Output of a DFT surrogate for materials that may not exist:

Crystal, Space group, Functional, Remark, Result
Ti₃Pd₄Zn₄, I4/mmm, ML-r2SCAN, -, estimated band gap 0.00 eV
In₀.₁₈₇₅Al₀.₃₇₅Ga₀.₄₃₇₅As/In₀.₈₇₅Ga₀.₁₂₅As₀.₉₃₇₅P₀.₀₆₂₅ heterojunction on GaAs(001), -, ML-HSE06 with spin–orbit coupling, this method failed a lab check, electron barrier from the first layer into the second -0.74 eV